Neural-network predictions for materials that may not exist (not calculations)

formula, space group, method, remark, result
Pd(111) on TaN-ended Ta2N(11−21) (ε-Fe2N structure), -, ML-r²SCAN+rVV10, this method failed a lab check, reversible work per unit area to separate the interface into two free surfaces 4.6 J/m2
BiPt₂Y₅ (110) surface, #140, ML-r2SCAN, -, vacuum work function 3.2 eV